Surrogate-model predictions

an orthorhombic TaNi3(100)/hexagonal ZrNi3(0001) junction was studied in ML-predicted r2SCAN+rVV10, where its work of separation equals 5 J/m².
a cubic iron rhodium (100)/orthorhombic silicon diselenide (110) junction was studied in ML-predicted r2SCAN+rVV10 (remark: this method failed a lab check: work of separation), where its work of separation equals 1.8 J/m².
a CsCl-type LiTl(110)/hexagonal cadmium sulfide (11-20) junction was studied in ML-predicted r2SCAN+rVV10 (remark: this method failed a lab check: work of separation), where its work of separation equals 0.9 J/m².
Within ML-predicted r2SCAN+rVV10, P6/mmm SrAg5(0001) on Pm-3m ScAl3(100) is found to have a work of separation of 2.3 J/m².
an orthorhombic osmium diphosphide (101)/tetragonal bismuth oxyiodide (001) junction was studied in ML-predicted r2SCAN+rVV10, where its work of separation equals 0.3 J/m².
an orthorhombic Y4C5(010)/rhombohedral antimony(01-15) junction was studied in ML-predicted r2SCAN+rVV10, where its work of separation equals 1.4 J/m².
a fcc palladium(110)/cubic rubidium bromide (100) junction was studied in ML-predicted r2SCAN+rVV10 (remark: this method failed a lab check: work of separation), where its work of separation equals 0.6 J/m².
Within ML-predicted r2SCAN+rVV10, a hexagonal ruthenium(10-10)/cubic iron disulfide (100) junction (remark: this method failed a lab check: work of separation) is found to have a work of separation of 2.7 J/m².
Within ML-predicted r2SCAN+rVV10, a cubic thorium mononitride (100)/rutile ruthenium dioxide (110) junction is found to have a work of separation of 4.6 J/m².
Within ML-predicted r2SCAN+rVV10, F-43m SiC(110) on Pm-3m KMgF3(110) is found to have a work of separation of 1.7 J/m².
I4/mmm In(110) on Fd-3m MgIn2S4(100) was studied in ML-predicted r2SCAN+rVV10 (remark: this method failed a lab check: work of separation), where its work of separation equals 0.8 J/m².
a CsCl-type HoHg(110)/orthorhombic AlGaN2(010) [wurtzite (10-10)] junction was studied in ML-predicted r2SCAN+rVV10 (remark: this method failed a lab check: work of separation), where its work of separation equals 2.6 J/m².
a cubic FeNi3(111)/tetragonal PZT 50/50 (110) [perovskite (100)] junction was studied in ML-predicted r2SCAN+rVV10 (remark: this method failed a lab check: work of separation), where its work of separation equals 1.4 J/m².
a cubic LaMg(100)/tetragonal BaCu2O2(001) junction was studied in ML-predicted r2SCAN+rVV10 (remark: this method failed a lab check: work of separation), where its work of separation equals 2.5 J/m².
Within ML-predicted r2SCAN+rVV10, an orthorhombic ruthenium diantimonide (110)/chalcopyrite copper indium telluride (110) junction is found to have a work of separation of 0.6 J/m².
niobium(110) in contact with barium fluoride (111) was studied in ML-predicted r2SCAN+rVV10 (remark: this method failed a lab check: a work of adhesion's change between two substrates), where its work of separation equals 0.7 J/m².
Within ML-predicted r2SCAN+rVV10, a tetragonal niobium arsenide (103)/cubic Laves phase YPt2(110) junction is found to have a work of separation of 2.6 J/m².
strontium(111) in contact with Mo-terminated strontium molybdate(IV) (001) was studied in ML-predicted r2SCAN+rVV10 (remark: this method has passed no lab check, and failed one on pairs that react), where its work of separation equals 1.8 J/m².
a tetragonal dihafnium silicide (211)/cubic ytterbium(100) junction was studied in ML-predicted r2SCAN+rVV10, where its work of separation equals 2.1 J/m².
Within ML-predicted r2SCAN+rVV10, Pm-3m TbHg(111) on P4/mmm FePt(001) is found to have a work of separation of 3.6 J/m².
Within ML-predicted r2SCAN+rVV10, a fcc cobalt(110)/tetragonal zirconium silicon selenide (001) junction is found to have a work of separation of 1.5 J/m².
Within ML-predicted r2SCAN+rVV10, Ca(111) on Al-ended AlB2(0001) (aluminium diboride structure) (remark: this method has passed no lab check, and failed one on pairs that react) is found to have a work of separation of 1.5 J/m².
I4/mcm Cr5B3(001) on Pm-3m TaIr3(100) was studied in ML-predicted r2SCAN+rVV10, where its work of separation equals 6.6 J/m².
a bcc radium(100)/silica(001) [P4_12_12] junction was studied in ML-predicted r2SCAN+rVV10 (remark: this method failed a lab check: work of separation), where its work of separation equals 3 J/m².